{"compound": "a-Se84Ge9Si7", "method": "ML-r²SCAN+D3", "remark": "a learned potential made the glass", "formation energy [eV atom⁻¹]": -0.09}
{"compound": "amorphous Sb57Y43 oxynitride with 40% N", "method": "ML-r2SCAN", "remark": "a learned potential made the glass", "formation energy [eV atom⁻¹]": -1.78}
{"compound": "a-Se60As23Sb17", "method": "ML-r²SCAN+D3", "remark": "a learned potential made the glass", "formation energy [eV atom⁻¹]": -0.08}
{"compound": "amorphous As43Ge3Se54", "method": "ML-r²SCAN+D3", "remark": "a learned potential made the glass", "formation energy [eV atom⁻¹]": -0.03}
{"compound": "a-MgO-SiO2-Y2O3 (33 mol% SiO2 and 9.9 mol% Y2O3, balance MgO)", "method": "ML-r2SCAN", "remark": "a learned potential made the glass", "formation energy [eV atom⁻¹]": -3.11}
{"compound": "a-S58Ga22Si20", "method": "ML-r²SCAN+D3", "remark": "a learned potential made the glass", "formation energy [eV atom⁻¹]": -0.57}
{"compound": "a-Ge39Sb31Te30", "method": "ML-r²SCAN+D3", "remark": "a learned potential made the glass", "formation energy [eV atom⁻¹]": 0.05}
{"compound": "a-Se36Te27Ga21Si16", "method": "ML-r²SCAN+D3", "remark": "a learned potential made the glass", "formation energy [eV atom⁻¹]": -0.32}